Surrogate-model predictions

AgMg(110) in contact with Ta2O5(110) (B-type pentoxide structure) was studied in surrogate r2SCAN+rVV10 (remark: this method failed a lab check: a work of adhesion's change between two substrates), where its ideal work of separation equals 1.32 J/m².
GeO2(100) (P42/mnm) on a PbCl2(100) (Pnma) substrate was studied in surrogate r2SCAN+rVV10, where its ideal work of separation equals 0.51 J/m².
Sc3InN(110) (Pm-3m) on a BaAg2(011) (Imma) substrate was studied in surrogate r2SCAN+rVV10, where its ideal work of separation equals 1.62 J/m².
Within surrogate r2SCAN+rVV10, ScPt(111) (Pm-3m) on a Sr(10-11) (P63/mmc) substrate is found to have an ideal work of separation of 2.24 J/m².
Within surrogate r2SCAN+rVV10, Pm-3m LaCd(111) on P63/mmc Al5C3N(0001) (remark: this method failed a lab check: work of separation) is found to have an ideal work of separation of 1.21 J/m².
Mg3NF3(100) (Pm-3m) on a GaSb(100) (F-43m) substrate was studied in surrogate r2SCAN+rVV10, where its ideal work of separation equals 1.03 J/m².
Cmcm HfSi2(010) on I4/mmm TaNi2(112) was studied in surrogate r2SCAN+rVV10, where its ideal work of separation equals 4.68 J/m².
Within surrogate r2SCAN+rVV10, R-3c AlF3(10-14) on F-43m ZnSe(110) is found to have an ideal work of separation of 0.56 J/m².